Estimates for ideal, clean interfaces

P63/mmc Nb2AlC(0001) on Pbcn Mo2C(101)
functional: surrogate r2SCAN+rVV10
work of separation: 4.94 J/m²

hexagonal BN(0001) on orthorhombic BaSi2O5(100)
functional: surrogate r2SCAN+rVV10
work of separation: 0.3 J/m²

tetragonal Nb3B2(100) on cubic NaBr(100)
functional: surrogate r2SCAN+rVV10
remark: this method failed a lab check: work of separation
work of separation: 0.7 J/m²

orthorhombic K2S3(010) on rhombohedral BaSnF6(10-10)
functional: surrogate r2SCAN+rVV10
work of separation: 0.56 J/m²

orthorhombic Fe3Al2Si4(001) on L10 NbIr(100)
functional: surrogate r2SCAN+rVV10
work of separation: 5.14 J/m²

cubic SrTiO3(110) on rhombohedral NaInSe2(10-14)
functional: surrogate r2SCAN+rVV10
work of separation: 0.64 J/m²

Cmcm CrB(021) on R-3c InF3(01-12)
functional: surrogate r2SCAN+rVV10
remark: this method failed a lab check: work of separation
work of separation: 2.14 J/m²

L12 CuAu3(100) on monoclinic ZrTe3(001)
functional: surrogate r2SCAN+rVV10
work of separation: 1.15 J/m²